Output of a DFT surrogate for materials that may not exist:

(100) NaCu₆ScO₈ surface [Pm3̄, No. 200], from the bulk band edges by ML-r2SCAN+U => conduction band minimum below the vacuum level 3.60 eV
GdP₃(BO₃)₄ [R32, No. 155] by ML-r2SCAN+U => highest long-wavelength LO phonon frequency ωLO 1524 cm^-1
AuGa₄P₂ [P3̄, No. 147] by ML-r2SCAN+rVV10 => bulk modulus divided by modulus of rigidity 2.59
MgZrN2 [I-42d] by ML-DFT-r2SCAN => electron effective mass along the c axis 0.64 mₑ